Machine-learning estimates, not calculations

P42/mnm IrO2(110)/Fm-3m K2SnCl6(100) interface by estimated r2SCAN+rVV10 (remark: this method failed a lab check: work of separation) => work of separation 0.85 J/m^2
film of Ru(0001) on Na2O(110) by estimated r2SCAN+rVV10 (remark: this method failed a lab check: a work of adhesion's change between two substrates) => work of separation 1.24 J/m^2
P4/nmm ZrSiS(001)/I4/mmm In(110) interface by estimated r2SCAN+rVV10 => work of separation 0.49 J/m^2
Fm-3m Au(111)/Fd-3m HfMo2(100) interface by estimated r2SCAN+rVV10 => work of separation 3.91 J/m^2
P63/mmc Ti2GaN(0001)/P-3m1 Ba5Ta4O15(0001) interface by estimated r2SCAN+rVV10 (remark: this method failed a lab check: work of separation) => work of separation 0.6 J/m^2
P63/mmc WSe2(0001)/Fm-3m CaO(100) interface by estimated r2SCAN+rVV10 => work of separation 0.4 J/m^2
Fm-3m CaF2(110)/Cmc21 Bi2GeO5(100) interface by estimated r2SCAN+rVV10 => work of separation 0.89 J/m^2
I4/mmm OsAl2(001) on P42/nmc ZrO2(101) by estimated r2SCAN+rVV10 => work of separation 1.9 J/m^2
P63mc BeO(10-10)/R-3m TlBiTe2(0001) interface by estimated r2SCAN+rVV10 => work of separation 0.32 J/m^2
Ce(111) on Si3N4(10−10) (β-silicon nitride structure) by estimated r2SCAN+rVV10 (remark: this method failed its lab check) => work of separation 2.5 J/m^2
Pnma AlO2H(100) on Pbcn CaB2O4(001) by estimated r2SCAN+rVV10 => work of separation 0.58 J/m^2
I-4 ZnGa2Te4(001)/F-43m CdS(110) interface by estimated r2SCAN+rVV10 => work of separation 0.51 J/m^2
I4/mcm CoSn2(101)/P42/nmc HfO2(001) interface by estimated r2SCAN+rVV10 (remark: this method failed a lab check: work of separation) => work of separation 0.47 J/m^2
P63/mmc Be(10-11)/I41/amd Sn(110) interface by estimated r2SCAN+rVV10 => work of separation 1.72 J/m^2
film of Sb(0001) on TiSi(110) by estimated r2SCAN+rVV10 (remark: this method has passed no lab check, and failed one on pairs that react) => work of separation 0.94 J/m^2
Cmc21 Zn2PN3(100)/F-43m CuCl(110) interface by estimated r2SCAN+rVV10 => work of separation 0.31 J/m^2
P6/mmm CoSn(20-21)/Pmmn Cu3Al(001) interface by estimated r2SCAN+rVV10 => work of separation 2.45 J/m^2
Pm-3m ZrRu(111)/R-3m Bi(0001) interface by estimated r2SCAN+rVV10 => work of separation 2.55 J/m^2
Im-3m K(111)/Fm-3m Co(100) interface by estimated r2SCAN+rVV10 => work of separation 1.11 J/m^2
R-3m CuGaO2(01-12)/I-42d AgGaS2(101) interface by estimated r2SCAN+rVV10 => work of separation 0.98 J/m^2
Cmc21 ZrGeTe4(010)/I-42d CuAlSe2(110) interface by estimated r2SCAN+rVV10 => work of separation 0.33 J/m^2
Fm-3m Ca(111)/Fm-3m Pt(110) interface by estimated r2SCAN+rVV10 => work of separation 4.17 J/m^2
Cmcm ZrSi2(021) on F-43m BeTe(110) by estimated r2SCAN+rVV10 (remark: this method failed a lab check: work of separation) => work of separation 0.72 J/m^2
P63/m Nb3Se4(10-10)/Pnma ScAlO3(001) interface by estimated r2SCAN+rVV10 (remark: this method failed a lab check: work of separation) => work of separation 1.37 J/m^2
Fm-3m LaMg3(111) on R-3m Bi(0001) by estimated r2SCAN+rVV10 => work of separation 1.5 J/m^2
Sn(100) on MgB-ended MgB2(10−14) (aluminium diboride structure) by estimated r2SCAN+rVV10 (remark: this method has passed no lab check, and failed one on pairs that react) => work of separation 1.52 J/m^2
P63mc MoN(10-10)/Fdd2 Sr3As4(110) interface by estimated r2SCAN+rVV10 (remark: this method failed a lab check: work of separation) => work of separation 1.46 J/m^2
Pm-3m RuAl(110) on Fd-3m MgIn2S4(100) by estimated r2SCAN+rVV10 (remark: this method failed a lab check: work of separation) => work of separation 1.73 J/m^2
P-3m1 NiTe2(0001)/Pm-3m TlBr(110) interface by estimated r2SCAN+rVV10 (remark: this method failed a lab check: work of separation) => work of separation 0.35 J/m^2
film of TiAl(101) on TiN(001) by estimated r2SCAN+rVV10 (remark: this method has passed no lab check, and failed one on pairs that react) => work of separation 2.05 J/m^2
film of Ca(001) on quartz-structured SiO2(0001) by estimated r2SCAN+rVV10 (remark: this method failed a lab check: a work of adhesion's change between two substrates) => work of separation 0.3 J/m^2
P212121 Ag2GeO3(001)/P21/m TiS3(10-1) interface by estimated r2SCAN+rVV10 => work of separation 0.91 J/m^2